Estimates for ideal, clean interfaces

| formula | theory | work of separation per unit area [J/m^2] |
|---|---|---|
| Pnma BaI2(100) on Fm-3m MgS(100) | ML-r²SCAN+rVV10 | 0.2 |
| Pnma BeAl2O4(101) on I41/amd LuPO4(110) | ML-r²SCAN+rVV10 | 1.5 |